Wherever a method is named below, the value is a machine-learned estimate of what it would give, not a calculation or measurement. Some random noise has been added.

ML-predicted HSE06 hybrid DFT puts the binding energy (positive if they attract) (between neutral defects) for the hafnium–nickel complex (Hf$_{Ge}$–Ni$_{Ge}$) in zinc blende SiGe (alloy in an ordered configuration) at 0.69 eV.
With exchange and correlation described by ML-predicted r2SCAN meta-GGA, the interface segregation energy (lowest-energy interface site minus semiconductor bulk site) for a single Ti interstitial located at the Si (110)/HfGe2 boundary (remark: an idealized interface) is -1.5 eV.
For a system consisting of the defect in Ge made by adding Pd at an interstitial site to a monovacancy with two Si substituted in its first shell, the ML-predicted HSE06 hybrid DFT trapping energy (energy released when the neutral cluster binds one more neutral interstitial) is 3.5 eV.
Checked the ML-predicted HSE06 hybrid DFT complex binding energy (neutral pair from neutral constituents, positive = bound) for the Liᵢ–Naᵢ center in 4H-silicon carbide (P6₃mc) and got 0.9 eV.
The ML-predicted HSE06 hybrid DFT functional places the binding energy (positive if they attract) (between neutral defects) for a substitutional iron impurity at the titanium site complexed with a substitutional magnesium impurity at the strontium site (FeTi–MgSr) in tetragonal SrTiO$_3$ (#140) at 0.6 eV.
Note on the sulfur-nickel pair (S_i–Ni_i) in diamond-cubic Ge: association energy for neutral defects (energy cost of separating the pair) with ML-predicted HSE06 hybrid DFT is about 1.2 eV.
The ML-predicted r2SCAN meta-GGA functional places the relaxed work of separation (impurity left on the energetically preferred surface) for an overlayer of Pd (001) on corundum-type Al2O3 (11-20) with 7.0e14 O atoms per square centimetre at the buried interface (remark: not checked against measurements) at about 1.5 J/m2.
For reference, the ML-predicted HSE06 hybrid DFT complex binding energy (positive if bound) for neutral pair from neutral constituents for a pair made of a Ba substitutional on In and a Se substitutional on As in CuAu-I ordered InGaAs2 (#115, an ordered alloy) is 1.7 eV.
The value we adopt for the ML-predicted r2SCAN meta-GGA bulk-to-interface transfer energy (dopant energy at the best interface site minus that in the semiconductor) of the C-on-Si substitution at the interface of Si (110) with an overlayer of Er3Si5 (AlB2 type with ordered vacancies) (remark: an idealized interface) is -0.62 eV.
The entry for the Cu (111)/corundum-type In2O3 (0001) interface after the addition of 2.5e14 C atoms per square centimetre (remark: this method failed a lab check: a work of adhesion's change between two substrates) records the ML-predicted r²SCAN+rVV10 work of separation as 1.47 J/m2.
We consider the Hf_i-Cr_Si complex in sinoite (disilicon dinitride oxide), for which the ML-predicted HSE06 hybrid DFT binding energy (positive if they attract) (between neutral defects) is 5.8 eV.
With exchange and correlation described by ML-predicted HSE06 hybrid DFT, the association energy for neutral pair from neutral constituents (> 0 is attractive) for Be on Ge's site next to Ca on Ge's site in diamond-cubic Ge (Fd-3m) is 1.5 eV.
Density functional theory with ML-predicted r2SCAN meta-GGA puts the bulk-to-interface transfer energy (dopant energy at the best interface site minus that in the semiconductor) for substitutional In in the interfacial region of Rh2Ge (Co2Si type)/SiGe (100) (remark: an idealized interface) at -1.19 eV.
